Machine-learning estimates, not calculations

With estimated hybrid DFT (HSE06), we obtain for the Ta–Zr complex (Ta_{Hf}–Zr_{Hf}) in zircon-type HfSiO4 (remark: shallow levels aren't counted) a (3-/4-) CTL above the VBM of 6.84 eV.
With ML-estimated hybrid DFT (HSE06), we obtain for Ag diffusing interstitially in tetragonal ZrO2 (P4_2/nmc) (q=+1) a migration barrier of 1.07 eV.